Surrogate-model predictions

Q: What does estimated hybrid DFT (HSE06) give for Cl on C's site next to N on Si's site in 4H-SiC (P63mc)?
A: The association energy (> 0 is attractive) for Cl_C• + N_Si× → (Cl_C-N_Si)• is 3.54 eV.